β-Al1.25Ga0.75O3/β-Al0.75Ga1.25O3 on β-Al0.25Ga1.75O3(010); an ML model of a dielectric-dependent hybrid with spin–orbit coupling (remark: this method failed a lab check); valence band offset of β-Al1.25Ga0.75O3 with respect to β-Al0.75Ga1.25O3: -0.09 eV
interface of NaSbO3 with YInO3 (substrate: KTaO3(001)); an ML model of a dielectric-dependent hybrid with spin–orbit coupling (remark: this method failed a lab check); valence band offset of NaSbO3 with respect to YInO3: -0.76 eV
NaSbO3/YIn0.5Lu0.5O3 on Ba0.5Sr0.5TiO3(001); an ML model of a dielectric-dependent hybrid with spin–orbit coupling (remark: this method failed a lab check); valence band offset of NaSbO3 with respect to YIn0.5Lu0.5O3: -1.02 eV
interface of KNbO3 with CaTiO3 (substrate: KTa0.75Nb0.25O3(001)); an ML model of a dielectric-dependent hybrid with spin–orbit coupling (remark: this method failed a lab check); valence band offset of KNbO3 with respect to CaTiO3: 0.00 eV
AgTaO3/YScO3 on BaTiO3(001); an ML model of a dielectric-dependent hybrid with spin–orbit coupling (remark: this method failed a lab check); valence band offset of AgTaO3 with respect to YScO3: 0.62 eV
interface of YScO3 with KNb0.75Ta0.25O3 (substrate: PbTiO3(001)); an ML model of a dielectric-dependent hybrid with spin–orbit coupling (remark: this method failed a lab check); valence band offset of YScO3 with respect to KTa0.25Nb0.75O3: -0.04 eV
interface of Ba0.5Sr0.5Hf0.75Ti0.25O3 with PbSnO3 (substrate: SrZr0.5Sn0.5O3(001)); an ML model of a dielectric-dependent hybrid with spin–orbit coupling (remark: this method failed a lab check); valence band offset of Ba0.5Sr0.5Hf0.75Ti0.25O3 with respect to PbSnO3: -0.74 eV
β-Al0.5In0.5GaO3/β-AlIn0.5Ga0.5O3 on β-Ga2O3(010); an ML model of a dielectric-dependent hybrid with spin–orbit coupling (remark: this method failed a lab check); valence band offset of β-Al0.5In0.5GaO3 with respect to β-AlIn0.5Ga0.5O3: 0.26 eV
interface of KTaO3 with Sr0.5Pb0.5Zr0.5Ge0.5O3 (substrate: SrTiO3(001)); an ML model of a dielectric-dependent hybrid with spin–orbit coupling (remark: this method failed a lab check); valence band offset of KTaO3 with respect to Sr0.5Pb0.5Zr0.5Ge0.5O3: -1.12 eV
interface of KNbO3 with SrZrO3 (substrate: GdScO3(001)); an ML model of a dielectric-dependent hybrid with spin–orbit coupling (remark: this method failed a lab check); valence band offset of KNbO3 with respect to SrZrO3: 0.45 eV
interface of PbTiO3 with BiGaO3 (substrate: SrTiO3(001)); an ML model of a dielectric-dependent hybrid with spin–orbit coupling (remark: this method failed a lab check); valence band offset of PbTiO3 with respect to BiGaO3: 0.21 eV
KNbO3/SrSn0.5Ti0.5O3 on SrTiO3(001); an ML model of a dielectric-dependent hybrid with spin–orbit coupling (remark: this method failed a lab check); valence band offset of KNbO3 with respect to SrSn0.5Ti0.5O3: 0.31 eV